These notes report only estimates from a machine-learned model of what the named methods would give, not calculations or measurements. Some random noise has been added.

For baddeleyite-type HfO2(001) covered first with 2.5 atoms/nm² of N and then with Ru(0001) (remark: this method failed a lab check: a work of adhesion's change between two substrates), we find the ML-r2SCAN+rVV10 relaxed interfacial work of separation to be about 1.7 J m-2.
In the case of the zinc–tantalum complex (Znᵢ–Ta_Ge) in zinc-blende GeSi (ordered alloy), the association energy (neutral pair from neutral constituents, isolated defects minus complex) from ML-hybrid DFT (HSE06) is 1.19 eV.
Within the ML-hybrid DFT (HSE06) approximation, the E_b (neutral defects, isolated defects minus complex) for a Be–Li defect pair (Be_{Si}–Li_{Si}) in diamond cubic Si takes the value about 1.6 eV.
For the Pt(001)/corundum-type In2O3(0001) boundary decorated with 3.8e14 H atoms per square centimetre (remark: this method failed a lab check: a work of adhesion's change between two substrates), ML-r2SCAN+rVV10 gives the relaxed film-substrate work of separation as about 1.5 J m-2.
ML-hybrid DFT (HSE06) puts the interstitial-to-cluster binding energy for an interstitial Cl atom trapped by a vacant site bordered by three B in substitutional positions in α-Ge (remark: all defects neutral) at 4.38 eV.
Density functional theory with ML-hybrid DFT (HSE06) puts the pair binding energy (neutral defects, > 0 is attractive) for a defect pair of vanadium at an interstitial site and Cu at an interstitial site in fluorite CeO2 at 0.66 eV.
The ML-hybrid DFT (HSE06) result for the pair dissociation energy (energy needed to split the neutral pair into isolated neutral defects) of an adsorbed H atom and substitutional Mo on the W site side by side in WSe2 monolayer is about 1.6 eV.
Result for S on Ge's site next to interstitial Ru in zinc-blende SiGe (F-43m, an ordered alloy), ML-hybrid DFT (HSE06) level, Eb (energy released on pairing) for neutral pair from neutral constituents: 2.0 eV.
ML-hybrid DFT (HSE06) pair binding energy for neutral defects (energy released on pairing) for the gold interstitial next to the vanadium interstitial in zinc blende GaP: about 1.2 eV.
ML-DFT (r2SCAN) | a single Be atom replacing Si at an interface site in the ZrGe/Si(111) stack (remark: an idealized interface) | segregation energy (final minus initial energy as the dopant leaves the semiconductor interior for the best interface site) | -2.5 eV
When diamond cubic Si (Fd$\bar{3}$m, cubic) containing one B atom in an interstitial position attached to a complex of one vacancy and one As on adjoining lattice sites is treated with ML-hybrid DFT (HSE06), the neutral-interstitial binding energy is 6.8 eV.
In this work, the binding energy of the added interstitial for Ge containing interstitial Zr attached to the dopant-decorated vacancy Al3V (remark: all defects neutral) at the ML-hybrid DFT (HSE06) level is 2.15 eV.
Evaluating the relaxed work of adhesion for tungsten carbide-type TaN(10-10) coated with TiN(001), with 7.1e14 N atoms per square centimetre at the boundary (remark: not checked against measurements) with ML-DFT (r2SCAN) gives 0.10 J m-2.
With exchange and correlation described by ML-r2SCAN+rVV10, the work of adhesion (energy per area to part the interface into relaxed surfaces, leaving the impurity where the energy is lower) for Tl(0001) bonded to Na2O(111) with 0.33 ML of O in between (remark: this method failed a lab check: a work of adhesion's change between two substrates) is 0.4 J m-2.
We report the ML-r2SCAN+rVV10 relaxed film-substrate work of separation for the Cu(111)/NiGe(210) junction incorporating Cl impurities at 8.0e14 cm⁻² (remark: this method has passed no lab check, and failed one on pairs that react) as 0.7 J m-2.
For Cr at an interstitial site added to the dopant-decorated vacancy Si2V in Ge (germanium) (remark: all defects neutral), the interstitial-to-cluster binding energy at the ML-hybrid DFT (HSE06) level of theory is about 3.9 eV.
